Estimates, from a fitted model

// Na3AlH2W2O9: ML-estimated index n is 1.7